Estimates, from a fitted model

Columns: ML-estimated volume per atom [Å³]; ML-estimated highest phonon frequency [cm⁻¹]; ML-estimated enthalpy of formation from the elements [eV per atom]
Mo₃Cl₅O₂ 20 710 -1.36
Zn₂SiSe₄ 23 419 -0.76
Rb₄Co₂La₇ 48 174 -0.05
AgSbP2O8 13.1 1210 -1.92
TmGa₂Cu 17.2 248 -0.54
Yb₄Cd₇Si₆ [C2/m] 21 304 -0.38
NdPd₄B₁₂ 10.0 1065 -0.35
K₃FeP₄Ag₆O₁₆ 14.0 1064 -1.82
AgRuV₆Se₁₆O₆F₃₀ 17.0 906 -1.80
Pb₂MgTeSe₆ 27 267 -0.47
DyIr₃Ge₂ 16.6 282 -0.68
Mg0.93Zn2.022Ga0.047Al0.001O3 11.9 610 -2.20
PH₂ 13.6 2819 0.00
Tm2Rh0.08Pd1.92Pb 21 189 -0.88
Rb₂MoK₂S₅Se₄ 29 470 -0.87
GaSe₅Sr₂Y [Cmc2₁] 27 273 -1.82
CaNi₄As₂ 14.5 288 -0.56
H4CaNb4N4 10.1 1536 -0.84
SrAlGaS₄ 24 486 -1.56
Zr₃Pd₂ 19.5 225 -0.56
Rb2NaFe0.02Mn0.98O4 17.5 790 -1.86
AsH₅C₅ICl 15.4 3348 -0.01
AlIBr₆ 35 409 -0.71
BiH7C4S0.9Se0.1Cl2O2 13.4 3153 -0.40